Learned estimates of DFT results for real and hypothetical materials

According to ML-r2SCAN meta-GGA, Na<sub>2</sub>SnF<sub>6</sub> (sodium tin fluoride) (space group Immm) has a hole eff. mass of 6.9 m0.